However they are worded, all statements below give machine-learned estimates of the named method's results, not calculations or measurements. Some random noise has been added.

We report the ML-HSE binding energy Eb (neutral pair from neutral constituents, positive = bound) for substitutional N on the As site paired with substitutional Se on the As site in zinc-blende AlAs as 1.0 eV.
The table lists the ML-HSE binding energy of the complex for neutral pair from neutral constituents (> 0 is attractive) for substitutional H complexed with interstitial Ti in Ge as about 2.4 eV.
Method: ML-HSE; property: Eb (> 0 is attractive) for neutral defects; structure: Hf in an interstitial position paired with a Pd-on-Ga substitution in wurtzite gallium nitride; value: about 4.1 eV.
Here the film-substrate work of separation (including relaxation, with the impurity remaining on the surface where it is more stable) for Bi(0001) on Ga2O3(100) (β-gallia structure) with 1.3e15 Ti atoms per square centimetre between them (remark: not checked against measurements) is given by ML-r²SCAN as about 0.8 J/m².
The value we adopt for the ML-HSE complex binding energy for neutral defects (positive = bound) of Bi on Ce's site next to Ca on Ce's site in ceria (CeO2) (Fm-3m) is 2.75 eV.
ML-HSE | Ta$_{i}$-Au$_{Ge}$ in Ge (germanium) | binding energy of the complex for neutral defects (isolated defects minus complex) | 2.1 eV
Within the ML-r²SCAN approximation, the work of separation (relaxed separated slabs minus the joined interface, per unit area, with the impurity on its preferred side) for the Cd(0001)/SiC(110) (zinc blende structure) interface after the addition of 12.4 atoms of Zr per square nanometre (remark: not checked against measurements) takes the value about 2.15 J/m².
Going by ML-HSE, the E_bind for neutral defects (positive = bound) for zirconium in an interstitial position complexed with chromium in an interstitial position in diamond cubic elemental silicon (Fd-3m, no. 227) should be about 0.78 eV.
As for Si-terminated La2SiO5(010) (X1 oxyorthosilicate structure) coated with Nb(110), with 4.8e14 C atoms per square centimetre at the boundary (remark: this method failed a lab check: a work of adhesion's change between two substrates), the work of separation with ML-r²SCAN+rVV10 comes out at 1.12 J/m².
The entry for O at an interstitial site sitting between the Y (hcp) film and the SiGe(001) surface (remark: an idealized interface) records the ML-r²SCAN interface segregation energy as -3.6 eV.
System: 1L MoTe2 with one H atom in place of a host Mo atom sitting right next to one Ta atom in place of a host Te atom; functional: ML-HSE; binding energy (separated minus paired, all defects neutral): 3.3 eV.
Checked the ML-HSE binding energy (positive if they attract) (between neutral defects) for a defect pair of fluorine replacing antimony and interstitial palladium in GaSb-I and got 1.7 eV.
For a defect pair of the Na interstitial and the Zn interstitial (Naᵢ–Znᵢ) in zinc-blende Si₀.₅Ge₀.₅ (F4̄3m, ordered alloy), the Eb (neutral pair from neutral constituents, energy released on pairing) expected from ML-HSE is 0.8 eV.
The ML-r²SCAN value of the film-substrate work of separation (including relaxation, with the impurity remaining on the surface where it is more stable) for SnO2(100) (rutile structure) covered first with 3.3 Cl atoms per square nanometre and then with Au(001) (remark: not checked against measurements) is 0.15 J/m².
Going by ML-HSE, the trap binding energy (last interstitial only, all species neutral, positive if trapped) for a monovacancy with two Te substituted in its first shell in elemental silicon after capturing an extra Cr atom between lattice sites should be about 1.37 eV.
ML-HSE trapping energy (energy released when the neutral cluster binds one more neutral interstitial) for one Al atom in an interstitial position bound to a vacancy with two N on neighbouring lattice sites in diamond cubic Si (Fd-3m): about 3.88 eV.
As for Ag(001)/Sr-terminated SrHfO3(010) (orthorhombic perovskite structure) with 1.4e15 atoms/cm² of B between film and substrate (remark: not checked against measurements), the relaxed interfacial work of separation with ML-r²SCAN comes out at 0.9 J/m².
Result for the hydrogen interstitial paired with a gold-on-silicon substitution (H_i–Au_Si) in zinc-blende Si0.5Ge0.5 (F-43m, No. 216, alloy in an ordered configuration), ML-HSE level, binding energy (positive if they attract) (between neutral defects): 1.2 eV.
